All values below are estimates from a machine-learned model of what the named method would give, not calculations or measurements. Some random noise has been added.

The E<sub>bind</sub> (positive if bound) for neutral pair from neutral constituents that ML-estimated HSE06 hybrid DFT assigns to a substitutional Au impurity at the N site adjacent to the Cl interstitial in sinoite (Si2N2O) is 3.0 eV.
What does ML-estimated HSE06 hybrid DFT give for the binding energy (positive if they attract) (between neutral defects) of Au_{Ca}–Au_{Ca} in cubic calcium fluoride? 1.3 eV.
The pair binding energy (neutral charge states, negative if unbound) that ML-estimated HSE06 hybrid DFT assigns to a defect pair in monolayer MoTe2 with an extra scandium atom on the monolayer next to one ruthenium atom adsorbed on the sheet is 0.59 eV.
Modelling the Ru interstitial adjacent to a Bi-on-O substitution in zircon-type HfSiO4 with ML-estimated HSE06 hybrid DFT, one finds that the binding energy (positive if they attract) (between neutral defects) is 5.15 eV.
